Estimates for ideal, clean interfaces

With ML-estimated r²SCAN+rVV10, we obtain for a cubic NbC(100)/trigonal BaMg₂As₂(0001) junction (remark: this method failed a lab check: work of separation) a separation work of 0.92 J/m2. Calculations on a cubic ZrIr₃(100)/L12 NbIr₃(100) junction with ML-estimated r²SCAN+rVV10 yield a separation work of 8.01 J/m2. With ML-estimated r²SCAN+rVV10, we obtain for a cubic MgPd(100)/rock-salt PaN(100) junction a separation work of 2.89 J/m2. With ML-estimated r²SCAN+rVV10, we obtain for a hexagonal BaAgP(0001)/rhombohedral InSe(0001) junction a separation work of 0.45 J/m2. Calculations on a tetragonal Y₂BiO₂(101)/orthorhombic BaPdS₂(010) junction with ML-estimated r²SCAN+rVV10 (remark: this method failed a lab check: work of separation) yield a separation work of 1.33 J/m2. Calculations on a hexagonal BaAg₅(0001)/C40 NbGe₂(0001) junction with ML-estimated r²SCAN+rVV10 yield a separation work of 1.95 J/m2. Calculations on a cubic V₃Sb(100)/cubic SrF₂(111) junction with ML-estimated r²SCAN+rVV10 (remark: this method failed a lab check: work of separation) yield a separation work of 0.83 J/m2. Calculations on a CsCl-type YbIn(111)/tetragonal TiGa₃(101) junction with ML-estimated r²SCAN+rVV10 yield a separation work of 2.26 J/m2. With ML-estimated r²SCAN+rVV10, we obtain for a tetragonal Ta₂B(001)/cubic YSe(100) junction a separation work of 2.11 J/m2. Calculations on a cubic TbNiSb(100)/trigonal Er₂O₂Se(0001) junction with ML-estimated r²SCAN+rVV10 yield a separation work of 1.38 J/m2. With ML-estimated r²SCAN+rVV10, we obtain for Ca(111) deposited on Mo₂C(101) (ζ-Fe2N structure) (remark: this method has passed no lab check, and failed one on pairs that react) an ideal work of separation (W_sep) of 2.43 J/m2. With ML-estimated r²SCAN+rVV10, we obtain for a hexagonal WC(112̄0)/cubic LaPd₃(111) junction a separation work of 3.57 J/m2. Calculations on Pm-3m KMgF3(100) on I-42m Cu2CdSiTe4(001) with ML-estimated r²SCAN+rVV10 yield a separation work of 0.26 J/m2. Calculations on a cementite-type Cr₃C(010)/hexagonal Pt₂Si₃(0001) junction with ML-estimated r²SCAN+rVV10 yield a separation work of 4.82 J/m2. With ML-estimated r²SCAN+rVV10, we obtain for a tetragonal Ta₂Se(001)/monoclinic Ir₄Si₅(001) junction a separation work of 0.81 J/m2. Calculations on a tetragonal FePt(101)/tetragonal CdZnTe₂(100) [zincblende (110)] junction with ML-estimated r²SCAN+rVV10 (remark: this method failed a lab check: work of separation) yield a separation work of 1.3 J/m2. With ML-estimated r²SCAN+rVV10, we obtain for Pm-3m NiAl(110) on Pm-3m CsPbBr3(110) (remark: this method failed a lab check: work of separation) a separation work of 0.5 J/m2. Calculations on a CrB-type NiB(111)/β-BaCu₄S₃(010) junction with ML-estimated r²SCAN+rVV10 (remark: this method failed a lab check: work of separation) yield a separation work of 0.64 J/m2. With ML-estimated r²SCAN+rVV10, we obtain for a monoclinic PbTi₃O₇(101)/ε-GaSe(0001) junction a separation work of 0.25 J/m2. With ML-estimated r²SCAN+rVV10, we obtain for a hexagonal Nb₂GaC(0001)/orthorhombic Ag₂BaSnS₄(100) junction (remark: this method failed a lab check: work of separation) a separation work of 2.84 J/m2. Calculations on a tetragonal MoO₂(100)/cubic ScAl₃(100) junction with ML-estimated r²SCAN+rVV10 yield a separation work of 2.49 J/m2. With ML-estimated r²SCAN+rVV10, we obtain for Fm-3m VN(100) on Fm-3m LaBi(100) a separation work of 1.09 J/m2. With ML-estimated r²SCAN+rVV10, we obtain for a rhombohedral RbHoO₂(101̄4)/trigonal Nd₂O₂S(0001) junction a separation work of 1.04 J/m2. With ML-estimated r²SCAN+rVV10, we obtain for a tetragonal V₅Si₃(101)/monoclinic InTaO₄(010) junction (remark: this method failed a lab check: work of separation) a separation work of 2.6 J/m2.